Estimated by a model fitted to DFT

P6/mmm YB2(10-11) on P-3m1 BaMg2Sb2(10-11) by ML-predicted r²SCAN+rVV10 (remark: this method failed a lab check: work of separation) => work of separation 1.09 J/m²
TaN(11-20) (P-62m)/cubic NdSe(100) junction by ML-predicted r²SCAN+rVV10 => work of separation 2.09 J/m²
TiSi(001) with a Cd(0001) overlayer by ML-predicted r²SCAN+rVV10 (remark: this method has passed no lab check, and failed one on pairs that react) => work of separation 1.58 J/m²
tetragonal CoSn<sub>2</sub>(110)/tetragonal Sr<sub>2</sub>TiO<sub>4</sub>(001) junction by ML-predicted r²SCAN+rVV10 (remark: this method failed a lab check: work of separation) => work of separation 0.81 J/m²
tetragonal TaMoN(001)/TiSi<sub>2</sub>(021) (Cmcm) junction by ML-predicted r²SCAN+rVV10 => work of separation 1.57 J/m²
cubic ScSe(100)/tetragonal Zr<sub>5</sub>Te<sub>4</sub>(110) junction by ML-predicted r²SCAN+rVV10 => work of separation 0.88 J/m²
hexagonal Hf(10-11)/tetragonal Ti<sub>2</sub>N(210) junction by ML-predicted r²SCAN+rVV10 => work of separation 3.98 J/m²
Sr<sub>2</sub>TiO<sub>4</sub>(001) with a Tl(0001) overlayer by ML-predicted r²SCAN+rVV10 (remark: this method failed a lab check: a work of adhesion's change between two substrates) => work of separation 0.54 J/m²
hexagonal NbN(10-10)/cubic FeSi(100) junction by ML-predicted r²SCAN+rVV10 (remark: this method failed a lab check: work of separation) => work of separation 2.55 J/m²
P6/mmm VB2(10-11) on P63/mmc Zr(10-11) by ML-predicted r²SCAN+rVV10 => work of separation 4.15 J/m²
hexagonal Nb<sub>2</sub>AlC(0001)/hexagonal Y<sub>5</sub>Ge<sub>3</sub>(0001) junction by ML-predicted r²SCAN+rVV10 => work of separation 3.24 J/m²
tetragonal CoSn<sub>2</sub>(100)/hexagonal Tm(10-11) junction by ML-predicted r²SCAN+rVV10 => work of separation 2.9 J/m²